InVO4 (indium vanadium oxide) in I41/a, No. 88, (101) facet, from the bulk band edges; ML-DFT-r2SCAN; VBM depth below vacuum 7.37 eV
Ba2ScInO6 in Fm-3m; ML-DFT-r2SCAN; estimated E_gap 0.00 eV
Ta5Ga2O3 (tantalum gallium oxide) in R-3m, No. 166, (01-12) facet; ML-DFT-r2SCAN; Ead of N using r²SCAN -1.78 eV
CaCe2MgBr12 (calcium cerium magnesium bromide) in I41/a, No. 88; ML-r2SCAN+rVV10; estimated E_gap 1.20 eV